Machine-learning estimates, not calculations

ZnGeO3 (0001) (R-3) covered by HfB12 (111) (Fm-3m) by surrogate r2SCAN+rVV10 (remark: this method failed a lab check: work of separation) => interfacial work of separation 1.12 J/m^2
SrO (100) (Fm-3m) covered by Ag2BaSnSe4 (001) (I222) by surrogate r2SCAN+rVV10 => interfacial work of separation 0.45 J/m^2
Ga(010) on YVO4(110) (zircon structure) by surrogate r2SCAN+rVV10 (remark: this method failed a lab check: a work of adhesion's change between two substrates) => interfacial work of separation 0.61 J/m^2
NiSi (011) covered by CoAl (110) by surrogate r2SCAN+rVV10 (remark: this method has passed no lab check, and failed one on pairs that react) => interfacial work of separation 3.58 J/m^2